Estimates for ideal, clean interfaces

crystal  functional  interfacial work of separation [J m⁻²]
P213 PtAl(110) on I4/mmm In(001)  ML-r2SCAN+rVV10  2.23
MnAs(10-10) [P63/mmc]/NiS(11-20) [R3m]  ML-r2SCAN+rVV10  1.28